* SrMg7Zr9Ga2 (space group P42/mmc): ML-r²SCAN imaginary dielectric function ε<sub>2</sub> (interband only) at 1 eV 39.0
* Mg3Au2Sc (space group Ibam): ML-r²SCAN imaginary dielectric function ε<sub>2</sub> (interband only) at 1 eV 44.2